| compound | space group | case | functional | remark | result |
|---|---|---|---|---|---|
| ZnO/Al0.5625In0.4375N on ZnO(0001) | - | - | ML-HSE06+SOC | this method failed a lab check | VBO (ZnO − Al<sub>0.5625</sub>In<sub>0.4375</sub>N) 0.05 eV |
| a-Sb–Se–S (4 at.% Sb, 47 at.% Se and 49 at.% S) | - | - | ML-r2SCAN+rVV10 | a learned potential made the glass | Young's modulus E 10.8 GPa |
| monoclinic TiS<sub>3</sub>(001) on top of cubic LiCl(100) | - | - | ML-r2SCAN+rVV10 with HSE06 band edges | - | VBO (TiS<sub>3</sub> − LiCl) 2.02 eV |
| Zr<sub>5</sub>IrZn<sub>4</sub> | P4/mmm | - | ML-r2SCAN | - | G-modulus 42.3 GPa |
| hexagonal CaP(10-10) on top of cubic BeSe(110) | - | - | ML-r2SCAN+rVV10 with HSE06 band edges | - | VBO (CaP − BeSe) 1.52 eV |
| F-43m GaP(110) on Pnma YFeO3(110) | - | - | ML-r2SCAN+rVV10 | this method failed a lab check | work per unit area to separate the interface into two free surfaces 1.26 J/m² |
| NaCu<sub>2</sub>AmF<sub>8</sub> | I422 | - | ML-HSE06 | - | estimated band-gap energy 3.23 eV |
| ordered Sb<sub>2</sub>Te<sub>1.5</sub>Se<sub>1.5</sub> | Cm | - | ML-r2SCAN | - | estimated band-gap energy 0.37 eV |
| Cu<sub>5</sub>Si (pentacopper silicide) | C2/m | (001) slab | an ML model of the study of adsorption in HSE06 (starting from r2SCAN's structures) | - | energy of adsorption of CO from the Heyd–Scuseria–Ernzerhof (HSE06) functional -0.41 eV |
| (001) K<sub>3</sub>Si(SO<sub>2</sub>)(CCl)<sub>4</sub>·H<sub>2</sub>O surface | P-1 | from the bulk band edges | ML-r2SCAN+rVV10 | - | valence band maximum below the vacuum level 5.46 eV |
| YBiSe<sub>3</sub> | P2<sub>1</sub>/m | - | ML-r2SCAN | without LO-TO splitting | highest phonon wavenumber at q = 0 (without LO–TO splitting) 211 cm^-1 |
| Ag (elemental silver) | Im-3m | dilute Zn dopant | ML-r2SCAN | - | enthalpy of solution from the pure element -0.08 eV |
| In<sub>0.4375</sub>Al<sub>0.1875</sub>Ga<sub>0.375</sub>P/Al<sub>0.125</sub>Ga<sub>0.875</sub>As<sub>0.1875</sub>Sb<sub>0.8125</sub> grown on GaSb(001) | - | - | ML-HSE06+SOC | this method failed a lab check | CBO (Al<sub>0.125</sub>Ga<sub>0.875</sub>As<sub>0.1875</sub>Sb<sub>0.8125</sub> − In<sub>0.4375</sub>Al<sub>0.1875</sub>Ga<sub>0.375</sub>P) 0.18 eV |
| TlSb(TeO<sub>4</sub>)<sub>2</sub> | P-3m1 | - | ML-r2SCAN | - | ΔE<sub>f</sub> -1.04 eV/atom |
| Sc<sub>8</sub>GaPd<sub>2</sub> | C2/m | - | ML-r2SCAN | - | estimated band-gap energy 0.00 eV |
| GaSb(001)–W<sub>2</sub>B interface | - | - | ML-r2SCAN | - | interface energy 1.95 J/m² |